- La₄Ce₂Al₃Zn₉Ag₁₂ (space group P321): ML-DFT (r2SCAN) CIELAB lightness 82
- AlCrS₃ (space group P3m1): ML-HSE06, on the structure from r²SCAN, of the electrons alone, at long wavelengths birefringence δ 0.43
- Zn₄BeS₅ (space group I4̄), calculated at 300 K: ML-DFT (r2SCAN) lattice thermal conductivity at a crystallite size of 100 nm 6 W m-1 K-1
- Gd₅VS₄ (space group I4/mmm): ML-r²SCAN+rVV10 stiffness matrix element C66 84 GPa
- BaIn₆ (space group P4/nbm): ML-DFT (r2SCAN) reflectance at 550 nm 65 %
- Ga₀.₈₇₅In₀.₁₂₅Sb/Ga₀.₈₁₂₅Al₀.₁₈₇₅Sb interface (substrate: GaSb(110)): ML-HSE06 + spin-orbit coupling estimated Eg(In₀.₁₂₅Ga₀.₈₇₅Sb) 0.46 eV
- Ga₂CO₅ (space group P1̄): ML-DFT (r2SCAN) Debye temperature from the mean lattice vibrational frequency 1000 K
- Gd₂Cr₅Bi₃Te₇ (space group Pmm2): ML-DFT (r2SCAN) fractional change in magnetic moment per fractional change in volume 0.3